Machine-learning estimates, not calculations

rhombohedral InSe(0001) on top of cubic KMnF3(111)
functional: ML-predicted r²SCAN+rVV10
work of separation: 0.24 J/m²

hexagonal ZrB2(10-11) on top of monoclinic NbSb2(10-1)
functional: ML-predicted r²SCAN+rVV10
work of separation: 1.82 J/m²

P63/mmc Co(0001) on C2/c YNbO4(010)
functional: ML-predicted r²SCAN+rVV10
remark: this method failed a lab check: work of separation
work of separation: 0.93 J/m²

tetragonal YSi2(001) on top of tetragonal TaMoN(001)
functional: ML-predicted r²SCAN+rVV10
work of separation: 1.4 J/m²

C15 ZrW2(100) on top of CsCl-type NdCd(100)
functional: ML-predicted r²SCAN+rVV10
work of separation: 3.86 J/m²

orthorhombic SrZnO2(101) on top of orthorhombic BaZnOS(110)
functional: ML-predicted r²SCAN+rVV10
work of separation: 1.36 J/m²

Nb(110) on top of B-type pentoxide-type Ta2O5(100)
functional: ML-predicted r²SCAN+rVV10
remark: this method failed a lab check: a work of adhesion's change between two substrates
work of separation: 2.15 J/m²

zircon-type CaCrO4(100) on top of orthorhombic MgSiN2(100)
functional: ML-predicted r²SCAN+rVV10
work of separation: 1.19 J/m²